Surrogate-model predictions

| Crystal | Method | Remark | Work of separation [J/m²] |
|---|---|---|---|
| Ga(010)/orthorhombic perovskite-type YAlO3(001) stack | estimated r²SCAN+rVV10 | this method failed a lab check: a work of adhesion's change between two substrates | 1.03 |